# Output of a DFT surrogate for real and hypothetical materials (not calculations)

Compound  Space group  Functional  Remark  Result
triclinic C10H16Cl2O8  P-1, #2  ML-r2SCAN+rVV10  -  electron effective mass 5.9 electron masses
amorphous Si-doped B2O3 (16 cation % Si)  -  ML-r2SCAN+rVV10  a learned potential made the glass  Young's modulus 31.6 GPa